cubic RbI(100)/B1 MgO(100) stack by ML-r²SCAN+rVV10 with HSE06 band edges -> ΔEv (film relative to the substrate) 0.21 eV
tetragonal AlGaAs2(100) [zincblende (110)]/monoclinic SrBi2O4(100) stack by ML-r²SCAN+rVV10 with HSE06 band edges -> ΔEv (film relative to the substrate) 2.09 eV
monoclinic Ta2O5(111)/rhombohedral InSe(0001) stack, coincidence cell 2 by ML-r²SCAN+rVV10 with HSE06 band edges -> ΔEv (film relative to the substrate) -2.35 eV
tetragonal KAgO(101)/rhombohedral NaYS2(10-14) stack, coincidence cell 4 by ML-r²SCAN+rVV10 with HSE06 band edges -> ΔEv (film relative to the substrate) -0.26 eV
R3m InSe(0001) on Pnma InAgS2(100) by ML-r²SCAN+rVV10 with HSE06 band edges -> ΔEv (film relative to the substrate) 0.75 eV
orthorhombic Bi2GeO5(100)/orthorhombic Rb2Se3(010) stack by ML-r²SCAN+rVV10 with HSE06 band edges -> ΔEv (film relative to the substrate) -1.86 eV
orthorhombic Gd3GaO6(110)/tetragonal CaHI(001) stack by ML-r²SCAN+rVV10 with HSE06 band edges (remark: 4f levels left out) -> ΔEv (film relative to the substrate) 0.56 eV
antifluorite Na2Te(111)/rhombohedral NaYS2(0001) stack by ML-r²SCAN+rVV10 with HSE06 band edges -> ΔEv (film relative to the substrate) 1.09 eV